Learned estimates of DFT results for real and hypothetical materials (not first-principles results)

1. junction between β-(Al<sub>0.75</sub>In<sub>0.25</sub>)<sub>2</sub>O<sub>3</sub> and β-Al<sub>0.75</sub>In<sub>0.25</sub>GaO<sub>3</sub> (substrate: β-Al<sub>1.5</sub>In<sub>0.25</sub>Ga<sub>0.25</sub>O<sub>3</sub>(001)): an ML model of a dielectric-dependent hybrid with spin–orbit coupling (remark: this method failed a lab check) barrier height for electrons going from β-Al<sub>1.5</sub>In<sub>0.5</sub>O<sub>3</sub> to β-Al<sub>0.75</sub>In<sub>0.25</sub>GaO<sub>3</sub> -0.3 eV
2. Ru<sub>2</sub>B<sub>3</sub>/AlGaAs<sub>2</sub>(001) interface: ML-r²SCAN with HSE06 band edges (remark: this method failed a lab check) Φ<sub>Bn</sub> 0.9 eV
3. TiS<sub>3</sub>(001)/BaSnO<sub>3</sub>(100) interface: ML-r²SCAN+rVV10 with HSE06 band edges barrier height for holes going from TiS<sub>3</sub> to BaSnO<sub>3</sub> 0.4 eV
4. Zn<sub>2</sub>PN<sub>3</sub>(100)/BiGaO<sub>3</sub>(001): ML-r²SCAN+rVV10 (remark: this method failed a lab check) ideal work of separation (W<sub>sep</sub>) 1.4 J/m2
5. Ba4ZnSi3 [C2/m]: ML-r²SCAN+rVV10 shear modulus 17 GPa
6. Sn<sub>3</sub>TiHf<sub>4</sub>O<sub>16</sub> [Immm]: ML-r2SCAN (remark: without LO-TO splitting) top zone-centre optical mode 789 cm-1
7. non-crystalline SiYMgO<sub>x</sub> (Si:Y:Mg = 59:22:19): ML-r²SCAN+rVV10 (remark: a learned potential made the glass) gravimetric density 3.2 g/cc
8. AlMnNi<sub>2</sub> [Fm-3m], neutral aluminum vacancy, Al-rich conditions: ML-r2SCAN formation energy 3.0 eV
9. Ir<sub>8</sub>Ag<sub>7</sub>Ni<sub>17</sub>Al<sub>21</sub>La<sub>21</sub> [Amm2]: ML-PBEsol formation enthalpy -0.6 eV per atom
10. AlPdNa<sub>2</sub> [Cmcm], (010) face: ML-RPBE ΔE_Cl (RPBE) -1.9 eV
11. Sr<sub>2</sub>AsI [R-3m]: ML-r²SCAN+rVV10 m<sub>h</sub>* 2.7 m0
12. In0.375Al0.625As/In0.25Al0.75As on InAs0.8125P0.1875(110): ML-HSE06 with spin–orbit coupling (remark: this method failed a lab check) barrier height for electrons going from In<sub>0.375</sub>Al<sub>0.625</sub>As to In<sub>0.25</sub>Al<sub>0.75</sub>As 0.2 eV
13. Fd-3m Ge(110) on Fm-3m Cu(111): ML-r²SCAN+rVV10 (remark: this method failed a lab check) ideal work of separation (W<sub>sep</sub>) 2.4 J/m2
14. GaAl3N4 [Pm], Ga vacancy: ML-r²SCAN with HSE06 band edges (remark: further charges may be stable) transition level ε(1−/0) measured from the VBM 2.0 eV
15. CsFrNaAs [Pm]: ML-HSE06 predicted band-gap energy 0.7 eV
16. solid solution of nickel in gold at a temperature of 600 K: ML-r2SCAN free energy of solute segregation to grain boundaries -0.2 eV
17. LaOTeS<sub>2</sub> [P4/nmm]: ML-r2SCAN formation enthalpy -1.8 eV per atom
18. non-crystalline Ge-La-O-N (cation ratio Ge:La = 65:35, N/(N+O) = 0.35): ML-r2SCAN (remark: a learned potential made the glass) predicted bandgap energy with band tails included 2.9 eV
19. neodymia [P-3m1], (01-11) face: ML-r²SCAN+rVV10 (remark: 4f levels left out) ionisation energy 5.3 eV
20. LiF<sub>3</sub> [R-3m], fluorine vacancy: ML-DD-RSH-CAM (remark: further charges may be stable) transition level ε(0/1+) measured from the VBM 4.0 eV
21. V<sub>3</sub>TaTl<sub>4</sub>O<sub>8</sub>F<sub>8</sub> [P2/c]: ML-r²SCANh low-frequency dielectric constant 24
22. stack with a mixed oxide of gadolinium (50%) and polonium (50%) between amorphous SiO<sub>2</sub> and amorphous HfO<sub>2</sub>: ML-r2SCAN (remark: a learned potential made the glass; this method failed a lab check; the HfO2 is largely crystalline) threshold voltage shift -0.75 V
23. Ti3Zr2O10 [Cmm2], (110) surface, from the bulk band edges: ML-HSE06 ionisation energy 8.1 eV
24. InBP<sub>2</sub> [P4/nmm], (101) face: ML-r²SCAN+rVV10 WF 4.9 eV